Approximate values from a learned model for known or invented materials (not simulated directly).

When a (101) slab of Ni₄Ca₂GeSb₃ (P4̄m2, tetragonal) is calculated with ML-RPBE, the ΔE_C (RPBE) is 3.01 eV.

When a (0001) slab of Ga₂TiGe₂ (P3̄m1, trigonal) is calculated with ML-DFT-r2SCAN, the Ead of H using r²SCAN is -0.01 eV.

We ran an ML model of the study of adsorption in HSE06 (starting from r2SCAN's structures) on a (0001) slab of TaTiCAs (P6̄m2, hexagonal) and found that its O adsorption energy (HSE06) is -1.94 eV.

We ran ML-RPBE on the (114) surface of Sr2Au2Pt2P3 (I-4m2) and found that its ΔE_S (RPBE) is -0.95 eV.

We ran ML-RPBE on a (001) slab of Pd₆MnSb₂ (C2/m, monoclinic) and found that its RPBE adsorption energy of CO is -1.00 eV.

We ran ML-RPBE on a (211) slab of NiNb₄Ge (P4/mcc, tetragonal) and found that its ΔE_H (RPBE) is -0.89 eV.

When a (0001) slab of Mn₂Ge₂C (P6₃/mmc, hexagonal) is calculated with an ML model of the study of adsorption in HSE06+D4 (starting from r2SCAN's structures), the O* adsorption energy ΔE_ads (hybrid DFT, HSE06+D4) is -0.05 eV.

When a (111) slab of Al₂RhTi (P4/mmm, tetragonal) is calculated with ML-DFT-r2SCAN, the E_ads of OH (r2SCAN) is -1.80 eV.

We ran an ML model of the study of adsorption in HSE06 (starting from r2SCAN+rVV10's structures) on a (001) slab of Zr₃HfGe₄O₁₆ (P4₂/nmc, tetragonal) and found that its energy of adsorption of CO from the Heyd–Scuseria–Ernzerhof (HSE06) functional is -0.36 eV.

When a (001) slab of SiTe₂ (P2₁/c, monoclinic) is calculated with an ML model of the study of adsorption in HSE06+D4 (starting from r2SCAN's structures), the O* adsorption energy ΔE_ads (hybrid DFT, HSE06+D4) is 1.27 eV.

When a (100) slab of Mg₁₅GeSe₈S₈ (Fmm2, orthorhombic) is calculated with an ML model of the study of adsorption in HSE06+D4 (starting from r2SCAN's structures), the HSE06-D4 adsorption energy of CO is -0.67 eV.

We ran an ML model of the study of adsorption in HSE06 (starting from r2SCAN's structures) on a (010) slab of AgV₂Hf (Cmcm, orthorhombic) and found that its energy of adsorption of NH₃ from the Heyd–Scuseria–Ernzerhof (HSE06) functional is -0.71 eV.